| Compound | Space group | Theory | Remark | Result |
|---|---|---|---|---|
| Rh3 Ru4 | Immm, #71 | ML-r2SCAN meta-GGA | - | elastic constant (C11) 567 GPa |
| Se3 Sn2 | C2/m, #12 | ML-r2SCAN meta-GGA | - | elastic constant (C11) 44 GPa |
| Ca1 S3 Sr2 | P-3m1, #164 | ML-r²SCAN with spin–orbit coupling | - | valence spin splitting coefficient α 0.0000 eV Å |
| Ca1 Ga1 Ir2 La1 | Imm2, #44 | ML-r2SCAN meta-GGA | - | magnetisation 0.032 T |
| Cd2 Mg1 P2 | P-3m1, #164 | ML-r2SCAN meta-GGA | - | minimum lattice thermal conductivity 0.703 W/(m K) |
| LaCuP | P63/mmc | ML-r2SCAN meta-GGA | probably metallic, and in good metals electrons carry most of the heat | minimum lattice thermal conductivity 0.87 W/(m K) |
| Na2 O5 Ti2 | P2₁/c, #14 | ML-HSE06 hybrid DFT | - | estimated band gap with spin-orbit coupling 4.99 eV |
| Co4 Ga11 Mg1 | P2/m, #10 | ML-r2SCAN meta-GGA | - | daylight through a 10 nm film 21.3 % |